Surrogate-model predictions

Task: estimate the surrogate r²SCAN+rVV10 result for the Y(0001)/Sc-terminated ScB₂(112̄1) interface (remark: this method has passed no lab check, and failed one on pairs that react).
Answer: ideal work of separation 2.13 J/m2

Task: estimate the surrogate r²SCAN+rVV10 result for a film of cubic SrTl(111) on hexagonal YB₂(101̄1).
Answer: ideal work of separation 1.77 J/m2

Task: estimate the surrogate r²SCAN+rVV10 result for a film of monoclinic NbSb₂(001) on tetragonal HfO₂(001) (remark: this method failed a lab check: work of separation).
Answer: ideal work of separation 1.64 J/m2

Q: What does surrogate r²SCAN+rVV10 give for P63/mmc AuSn(0001) on Pm-3m TbHg(111)?
A: The ideal work of separation is 2.89 J/m2.

Q: What does surrogate r²SCAN+rVV10 give for P63/mmc TaS2(0001) on P63/mmc La(0001)?
A: The ideal work of separation is 2.6 J/m2.

Task: estimate the surrogate r²SCAN+rVV10 result for a film of cubic CsBr(110) on monoclinic ScTaO₄(110).
Answer: ideal work of separation 0.42 J/m2

Task: estimate the surrogate r²SCAN+rVV10 result for a film of orthorhombic TiSi(210) on hexagonal Re(0001).
Answer: ideal work of separation 4.4 J/m2

Task: estimate the surrogate r²SCAN+rVV10 result for a film of skutterudite IrSb₃(110) on cubic Cu₃VS₄(110).
Answer: ideal work of separation 1.18 J/m2

Task: estimate the surrogate r²SCAN+rVV10 result for Pm-3m LaCd(110) on Fm-3m K2Te(111) (remark: this method failed a lab check: work of separation).
Answer: ideal work of separation 0.41 J/m2

Task: estimate the surrogate r²SCAN+rVV10 result for a film of cubic Ag₂O(100) on tetragonal NiF₂(100).
Answer: ideal work of separation 1.22 J/m2

Q: What does surrogate r²SCAN+rVV10 give for R-3m PtTe(0001) on P6/mmm ThNi2(10-11)?
A: The ideal work of separation is 1.72 J/m2.

Task: estimate the surrogate r²SCAN+rVV10 result for the Li(110)/MoC(101̄1) interface (remark: this method has passed no lab check, and failed one on pairs that react).
Answer: ideal work of separation 2.09 J/m2

Q: What does surrogate r²SCAN+rVV10 give for R-3m Bi3Se4(0001) on Pmn21 Cu2CdSiS4(010) (remark: this method failed a lab check: work of separation)?
A: The ideal work of separation is 0.27 J/m2.

Task: estimate the surrogate r²SCAN+rVV10 result for a film of tetragonal NbP(001) on cubic SrS(100) (remark: this method failed a lab check: work of separation).
Answer: ideal work of separation 1.26 J/m2

Q: What does surrogate r²SCAN+rVV10 give for the La(111)/B-terminated ReB₂(0001) interface (remark: this method has passed no lab check, and failed one on pairs that react)?
A: The ideal work of separation is 3.51 J/m2.

Task: estimate the surrogate r²SCAN+rVV10 result for a film of tetragonal CoSn₂(101) on 4H SiC(112̄0) (remark: this method failed a lab check: work of separation).
Answer: ideal work of separation 2.03 J/m2

Task: estimate the surrogate r²SCAN+rVV10 result for a film of hexagonal NbAu₂(101̄0) on monoclinic CaGa₄O₇(100) (remark: this method failed a lab check: work of separation).
Answer: ideal work of separation 3.36 J/m2

Task: estimate the surrogate r²SCAN+rVV10 result for a film of rhombohedral Pt₂Te₃(0001) on tetragonal VNi₃(001).
Answer: ideal work of separation 2.12 J/m2

Task: estimate the surrogate r²SCAN+rVV10 result for P-6m2 TaN(11-20) on P-62m Pd2Ge(11-21).
Answer: ideal work of separation 3.18 J/m2

Task: estimate the surrogate r²SCAN+rVV10 result for a film of rhombohedral MoB₂(101̄4) on bcc W(100).
Answer: ideal work of separation 4.71 J/m2

Task: estimate the surrogate r²SCAN+rVV10 result for the Mg(0001)/Zr-terminated SrZrO₃(010) interface (remark: this method failed a lab check: a work of adhesion's change between two substrates).
Answer: ideal work of separation 0.86 J/m2

Q: What does surrogate r²SCAN+rVV10 give for Im-3m Li(111) on Fm-3m TbAs(100)?
A: The ideal work of separation is 1.44 J/m2.

Task: estimate the surrogate r²SCAN+rVV10 result for a film of MoSi2-type TaNi₂(001) on orthorhombic Pd₃Te₂(010).
Answer: ideal work of separation 3.17 J/m2

Q: What does surrogate r²SCAN+rVV10 give for a film of monoclinic Pd₇Se₂(001) on cubic Cs₂TeBr₆(111) (remark: this method failed a lab check: work of separation)?
A: The ideal work of separation is 0.51 J/m2.